Q: What does ML-r2SCAN meta-GGA give for yttrium oxide hydroxide (P21/m) (absolute temperature 300 K)?
A: The isotopically pure lattice thermal conductivity is 9 W/(m K).

Task: estimate the ML-HSE06 hybrid DFT result for Al2O13V4 (C2/m).
Answer: predicted band gap 2.7 eV

Task: estimate the ML-r2SCAN meta-GGA result for the HfO2/largely disordered CaMo interface (remark: a learned potential made the glass).
Answer: unrelaxed work of separation 3.4 J/m²

Task: estimate the ML-r²SCAN+rVV10 with HSE06 band edges result for Ni vacancy in NiC8H12S4 (P-1) (remark: further charges may be stable).
Answer: transition level above valence band (0/-1) 1.1 eV

Task: estimate the ML-r²SCAN+rVV10 result for amorphous tantalum barium oxide (Ba/(Ta+Ba) = 0.08) (remark: a learned potential made the glass).
Answer: formation energy -3.1 eV/atom

Task: estimate the ML-r²SCAN+rVV10 result for Cs5CuP2 (P63/mmc).
Answer: hole mass 1.4 m_e

Task: estimate the ML-r2SCAN meta-GGA result for a (001)-oriented HfNiZn11 surface (C2/m).
Answer: surface energy 1.4 J/m2

Task: estimate the ML-r²SCAN+rVV10 with HSE06 band edges result for a C atom occupying an As lattice site (CAs) in zinc metaarsenite (P21/c) (at the chemical potential limit most favorable to the defect) (remark: further charges may be stable).
Answer: formation energy with Fermi level in mid gap 2.7 eV

Q: What does ML-r2SCAN meta-GGA give for Tc dissolved in Cu at 650 K?
A: The free energy of segregation to grain boundaries is -0.3 eV.

Task: estimate the ML-r²SCAN+rVV10 result for B3LiS6Sr (Cc).
Answer: mean lattice thermal conductivity with one isotope of each element at 300 K by the Boltzmann equation in r2SCAN 0.8 W/(m K)

Task: estimate the ML-r²SCAN+rVV10 result for BaZnO2(10-10) on NiSb(0001) (remark: this method failed a lab check).
Answer: work of separation 2.1 J/m²

Q: What does ML-r²SCAN+rVV10 with HSE06 band edges give for an Al atom occupying a Zn lattice site (AlZn) in AgScTe4Zn2 (I-42m) (remark: further charges may be stable)?
A: The transition level above valence band (0/-1) is 2.0 eV.

Task: estimate the ML-r²SCAN+rVV10 with HSE06 band edges result for Bi2OS2(001) with an YNi2(110) overlayer (remark: this method failed a lab check).
Answer: electron barrier -0.3 eV

Task: estimate the ML-r²SCAN+rVV10 result for zirconium diphosphide (P-3m1).
Answer: formation energy -0.9 eV/atom

Task: estimate the ML-r2SCAN meta-GGA result for the (11-20) surface of YScO3 (R3c).
Answer: surface energy 1.5 J/m2

Task: estimate the ML-HSE06 hybrid DFT result for interstitial Te (Te_i) in BaBi2Te4 (Cccm) (remark: further charges may be stable).
Answer: transition level above valence band (0/-1) 1.0 eV

Q: What does an ML model of a dielectric-dependent hybrid with spin–orbit coupling give for a NaTaO3/KTaxSb1−xO3 (x = 0.25) heterostructure, (001) orientation, at the in-plane lattice constant of AgNbO3 (remark: this method failed a lab check)?
A: The hole barrier from the first layer into the second is 0.3 eV.

Task: estimate the ML-r2SCAN meta-GGA result for the ZrO2/crystalline W3LaN4 interface, with 2 interfacial O atoms per nm² (remark: a learned potential made the glass).
Answer: unrelaxed work of separation 3.5 J/m²

Task: estimate the ML-HSE06 with spin-orbit coupling where it matters, averaged at 300 K, over all directions result for IrSSb (P213).
Answer: mean hole mass in HSE06 0.5 mₑ

Task: estimate the ML-r2SCAN meta-GGA result for Al2Cu6Mg4P3Se12 (P212121) (remark: without LO-TO splitting).
Answer: highest zone-center phonon frequency 465 cm-1

Task: estimate the ML-r²SCAN+rVV10 with HSE06 band edges result for the RuAl(110)–rutile-type GeO2(110) interface.
Answer: electron barrier 0.8 eV

Q: What does ML-r²SCAN with HSE06 band edges give for ScB2 in contact with AlSb(110) (remark: this method failed a lab check)?
A: The electron barrier is 0.9 eV.

Task: estimate the ML model of a dielectric-dependent hybrid with spin–orbit coupling result for LaAl0.25Sc0.75O3/Ba0.5Pb0.5Sn0.5Ti0.5O3 on BaSn0.5Ti0.5O3(001) (remark: this method failed a lab check).
Answer: hole barrier from the first layer into the second -0.3 eV

Task: estimate the ML-r2SCAN meta-GGA result for Al2Co3Nb (P4/mmm).
Answer: plasma frequency 3.9 eV